These calculated values have been blurred a little, so none is exact

α-quartz SiO2, complex formed by Hf incorporated on the Si sublattice and Zr incorporated on the Si sublattice by approximate HSE06 -> complex binding energy ((Hf_{Si}-Zr_{Si})^0 formed from Hf_{Si}^0 + Zr_{Si}^0, energy cost of separating the pair) -0.54 eV
zinc-blende GaAs (F-43m), O on As's site next to a vacancy of Ga by approximate HSE06 (remark: v_Ga can rearrange into a lower defect) -> complex binding energy ((O_{As}-V_{Ga})^2- formed from O_{As}^+ + V_{Ga}^3-, energy cost of separating the pair) 1.72 eV
zircon-type HfSiO4, Sb diffusing interstitially, charge state -1 by approximate r2SCAN -> migration energy along [0 0 1] 0.24 eV
tetragonal ZrSiO4 (#141), complex formed by N incorporated on the O sublattice and N incorporated on the O sublattice by approximate HSE06 (remark: the host may rearrange around N_O–N_O(+3)) -> (3+/+) CTL above the VBM 2.33 eV
h-BN (#194), C incorporated on the B sublattice by approximate HSE06 -> (+/0) CTL above the VBM 3.44 eV
m-HfO2, complex formed by N incorporated on the O sublattice and H in an interstitial position by approximate HSE06 -> complex binding energy (neutral defects, energy cost of separating the pair) 4.83 eV
monoclinic ordered Hf0.5Zr0.5O2 (#7), Al incorporated on the Hf sublattice, an ordered alloy by approximate HSE06 -> (0/-) CTL below the CBM 4.56 eV
cubic ZnTe (#216), complex formed by Al incorporated on the Zn sublattice and the Zn vacancy by approximate HSE06 -> complex binding energy ((Al_{Zn}-V_{Zn})^0 formed from Al_{Zn}^+ + V_{Zn}^-, energy cost of separating the pair) 0.54 eV
cubic diamond (C), complex formed by a substitutional O atom and a substitutional Sn atom by approximate HSE06 -> complex binding energy ((O_{C}-Sn_{C})^0 formed from O_{C}^0 + Sn_{C}^0, energy cost of separating the pair) 3.45 eV
ordered zinc-blende Si0.5Ge0.5, Cu diffusing interstitially, charge state +1 by approximate r2SCAN (remark: The lowest form's or the saddle's largest moves, in the smaller cell and then in HSE06, add up to over 0.8 Å, so HSE06's value is less sure) -> Em (3D) 0.24 eV
monoclinic ZrO2 (P21/c), Al on Zr's site next to Ca on Zr's site by approximate HSE06 -> complex binding energy ((Al_{Zr}-Ca_{Zr})^3- formed from Al_{Zr}^- + Ca_{Zr}^2-, energy cost of separating the pair) 0.04 eV
α-Al2O3 (#167), complex formed by C incorporated on the O sublattice and Ti incorporated on the Al sublattice by approximate HSE06 (remark: C_O–Ti_Al(+7) may not be converged; C_O–Ti_Al(+5) may not be converged; the host may rearrange around C_O–Ti_Al(+7)) -> (7+/5+) CTL above the VBM 0.85 eV